Surrogate-model predictions

compound; space group; case; method; remark; result
alpha-quartz SiO2; P3221; N substituting for O with Fe at an interstitial site as its nearest neighbour; surrogate HSE06; -; binding energy (positive if they attract) (N_O(-1) + Fe_i(0) → N_O–Fe_i(-1)) 0.41 eV
SiC; -; +1 state of substitutional Bi on the Si sublattice diffusing with a Si vacancy, 3C; ML-predicted HSE06; -; long-range migration barrier 6.62 eV
wurtzite AlN; P63mc; complex of zirconium replacing an aluminum atom and an oxygen interstitial; ML-estimated HSE06; -; stabilization energy of the pair in Zr_Al(+1) + O_i(0) → Zr_Al–O_i(+1) 0.61 eV
rutile GeO2; -; C_Ge substitutional defect with Ga at a site normally held by Ge as its nearest neighbour; surrogate HSE06; -; neutral complex dissociation energy 0.75 eV
baddeleyite-type HfO2; -; nearest-neighbor pair of Ca at a Hf site and Ca on the Hf site; estimated HSE06; shallow levels aren't counted; thermodynamic charge transition level (+1/0) from the valence band 0.34 eV
MgO; Fm-3m; B_Mg-Sn_Mg pair; estimated HSE06; shallow levels aren't counted; transition level above valence band (+3/+1) 3.75 eV
zinc-blende InP; -; O_P substitutional defect adjacent to an empty P lattice site; ML-estimated HSE06; -; binding energy (positive if they attract) (between neutral defects) 1.03 eV
wurtzite GaN; P63mc; niobium in place of one gallium atom next to rhenium in place of one gallium atom; surrogate HSE06; -; complex binding energy with E_F at the conduction band's bottom 0.79 eV